# Predictions of a model fitted to DFT for materials that may not exist (not calculations)

We ran ML-r2SCAN+rVV10 with HSE06 band edges on the monolayer BiOI/VTe2 interface (remark: this method failed a lab check) and found that its E_c − E_F at the interface is 0.05 eV.
We ran ML-DFT-r2SCAN on cuspidine-type Sr4Si2O7F2 (temp. 300 K) and found that its monoisotopic lattice thermal conductivity is 1.21 W/m-K.
When amorphous Ga23Sb12Se61Te4 is calculated with ML-r2SCAN+D3 (remark: a learned potential made the glass), the formation energy per atom (ΔE_f) is -0.37 eV/atom.
When ZrZn2Ge2 in Cmcm is calculated with ML-r2SCAN+rVV10, the estimated energy band gap is 0.00 eV.
We ran ML-DFT-r2SCAN on Sr2ScCSb in P4/mmm and found that its estimated energy band gap is 0.00 eV.
We ran ML-DFT-HSE06 on a neutral vacant oxygen site (Va_O) in Cs2BeAlZrO4(AsO4) in Pc (O-rich growth conditions) and found that its energy of formation is 2.55 eV.
We ran ML-DFT-r2SCAN on the LaCu3Ge6Ru39(301) surface in P2/m and found that its surface energy per unit area is 1.99 J m⁻².
When a-Al0.61Te0.39O0.92N0.52 is calculated with ML-r2SCAN+rVV10 (remark: a learned potential made the glass), the Young's modulus E is 106 GPa.